# Approximate values from a learned model (not simulated directly)

amorphous Si54B25Mg21 oxide by ML-r2SCAN+rVV10 (remark: a learned potential made the glass) -> density 2.32 g/cc